A fitted model's guesses for materials that may not exist:

With ML-DFT-r2SCAN, we obtain for a CdSr/amorphous HfO2 gate stack (remark: a learned potential made the glass; this method failed a lab check) an effective work function (EWF) of 3.25 eV.

Calculations on a NbY/amorphous SiO2 gate stack with ML-DFT-r2SCAN (remark: a learned potential made the glass; this method failed a lab check) yield an effective work function (EWF) of 3.18 eV.

With ML-DFT-r2SCAN, we obtain for a crystalline Ta3Be/amorphous Al2O3 gate stack (remark: a learned potential made the glass; this method failed a lab check) an effective work function (EWF) of 3.92 eV.

With ML-DFT-r2SCAN, we obtain for a Ru3In/amorphous HfSiO4 gate stack (remark: a learned potential made the glass; this method failed a lab check) an effective work function (EWF) of 4.39 eV.

With ML-DFT-r2SCAN, we obtain for an Al3Tc/amorphous SiO2 gate stack (remark: a learned potential made the glass; this method failed a lab check) an effective work function (EWF) of 3.95 eV.

Calculations on Sr3Mn on amorphous HfSiO4 with 7 O/nm² between them with ML-DFT-r2SCAN (remark: a learned potential made the glass; this method failed a lab check) yield an effective work function (EWF) of 3.67 eV.

With ML-DFT-r2SCAN, we obtain for a RuLu/amorphous HfSiO4 gate stack (remark: a learned potential made the glass; this method failed a lab check) an effective work function (EWF) of 3.83 eV.

With ML-DFT-r2SCAN, we obtain for a crystalline Sr3Ru/amorphous Al2O3 gate stack (remark: a learned potential made the glass; this method failed a lab check) an effective work function (EWF) of 3.17 eV.

Calculations on a Tl3Cu/amorphous Al2O3 gate stack, with 2 interfacial O atoms per nm² with ML-DFT-r2SCAN (remark: a learned potential made the glass; this method failed a lab check) yield an effective work function (EWF) of 4.40 eV.

Calculations on a crystalline Pt3Tc/amorphous Al2O3 gate stack with ML-DFT-r2SCAN (remark: a learned potential made the glass; this method failed a lab check) yield an effective work function (EWF) of 5.32 eV.

With ML-DFT-r2SCAN, we obtain for a CaAu/amorphous HfO2 gate stack (remark: a learned potential made the glass; this method failed a lab check) an effective work function (EWF) of 3.33 eV.

Calculations on an As3Ir/amorphous ZrO2 gate stack with ML-DFT-r2SCAN (remark: a learned potential made the glass; this method failed a lab check) yield an effective work function (EWF) of 4.47 eV.

Calculations on a crystalline ScZrN2/amorphous HfO2 gate stack with ML-DFT-r2SCAN (remark: a learned potential made the glass; this method failed a lab check) yield an effective work function (EWF) of 3.45 eV.

With ML-DFT-r2SCAN, we obtain for a W3V/amorphous HfO2 gate stack (remark: a learned potential made the glass; this method failed a lab check) an effective work function (EWF) of 3.83 eV.

Calculations on a crystalline BaNiN2/amorphous Al2O3 gate stack, with 4.5 interfacial O atoms per nm² with ML-DFT-r2SCAN (remark: a learned potential made the glass; this method failed a lab check) yield an effective work function (EWF) of 4.22 eV.

With ML-DFT-r2SCAN, we obtain for Co3Ag on amorphous ZrO2 (remark: a learned potential made the glass; this method failed a lab check) an effective work function (EWF) of 4.12 eV.

With ML-DFT-r2SCAN, we obtain for a crystalline Ti3Mo/amorphous Al2O3 gate stack, with 4.5 interfacial O atoms per nm² (remark: a learned potential made the glass; this method failed a lab check) an effective work function (EWF) of 3.77 eV.

With ML-DFT-r2SCAN, we obtain for Ru3Fe on amorphous HfO2 (remark: a learned potential made the glass; this method failed a lab check) an effective work function (EWF) of 4.37 eV.

Calculations on crystalline TiMo on amorphous ZrO2 with ML-DFT-r2SCAN (remark: a learned potential made the glass; this method failed a lab check) yield an effective work function (EWF) of 3.67 eV.

Calculations on a crystalline Sc3AlC4/amorphous Al2O3 gate stack with ML-DFT-r2SCAN (remark: a learned potential made the glass; this method failed a lab check) yield an effective work function (EWF) of 3.44 eV.

With ML-DFT-r2SCAN, we obtain for BiHf on amorphous HfO2 (remark: a learned potential made the glass; this method failed a lab check) an effective work function (EWF) of 3.56 eV.

With ML-DFT-r2SCAN, we obtain for Tc3Ag on amorphous Al2O3 with 2 O/nm² between them (remark: a learned potential made the glass; this method failed a lab check) an effective work function (EWF) of 4.49 eV.

Calculations on crystalline Os3Nb on amorphous ZrO2 with ML-DFT-r2SCAN (remark: a learned potential made the glass; this method failed a lab check) yield an effective work function (EWF) of 4.33 eV.

Calculations on AuTi on amorphous Al2O3 with 7 O/nm² between them with ML-DFT-r2SCAN (remark: a learned potential made the glass; this method failed a lab check) yield an effective work function (EWF) of 4.56 eV.

With ML-DFT-r2SCAN, we obtain for Nb3Sb on amorphous HfO2 (remark: a learned potential made the glass; this method failed a lab check) an effective work function (EWF) of 3.93 eV.

Calculations on a Ni3Mn/amorphous ZrO2 gate stack with ML-DFT-r2SCAN (remark: a learned potential made the glass; this method failed a lab check) yield an effective work function (EWF) of 4.34 eV.

Calculations on an Os3Sr/amorphous HfO2 gate stack with ML-DFT-r2SCAN (remark: a learned potential made the glass; this method failed a lab check) yield an effective work function (EWF) of 3.36 eV.

With ML-DFT-r2SCAN, we obtain for Al3Mg on amorphous Al2O3 (remark: a learned potential made the glass; this method failed a lab check) an effective work function (EWF) of 3.50 eV.

With ML-DFT-r2SCAN, we obtain for a Pt3V/amorphous HfSiO4 gate stack (remark: a learned potential made the glass; this method failed a lab check) an effective work function (EWF) of 5.07 eV.

Calculations on a crystalline W3Lu/amorphous HfO2 gate stack with ML-DFT-r2SCAN (remark: a learned potential made the glass; this method failed a lab check) yield an effective work function (EWF) of 3.67 eV.

Calculations on an Al3Zr/amorphous Al2O3 gate stack with ML-DFT-r2SCAN (remark: a learned potential made the glass; this method failed a lab check) yield an effective work function (EWF) of 3.70 eV.

With ML-DFT-r2SCAN, we obtain for a Pd3Rh/amorphous ZrO2 gate stack, with 4.5 interfacial O atoms per nm² (remark: a learned potential made the glass; this method failed a lab check) an effective work function (EWF) of 5.64 eV.